Surrogate-model predictions

At the ML-predicted r2SCAN+rVV10 level, P63/mmc Be(0001) on Pm-3n Mo3Ge(111) shows an interface separation energy of 3.94 J m⁻².
According to ML-predicted r2SCAN+rVV10, B2 YAg(100) covered by hexagonal Ru(10$\bar{1}$1) has an interface separation energy of 4.01 J m⁻².
At the ML-predicted r2SCAN+rVV10 level, trigonal SrMg$_2$Sb$_2$(0001) covered by cubic InSb(111)A shows an interface separation energy of 0.86 J m⁻².
According to ML-predicted r2SCAN+rVV10, orthorhombic Cu$_2$SnTe$_3$(010) covered by hexagonal TiB$_2$(10$\bar{1}$2) has an interface separation energy of 2.37 J m⁻².